Machine-learning estimates for materials that may not exist (not first-principles results).

With ML-r2SCAN, we obtain for Cs2SrMo2O8 in R-3m a me* along c of 4.3 mₑ. Calculations on CuBTeS in Cc with ML-r2SCAN+rVV10 yield a me* along c of 0.42 mₑ.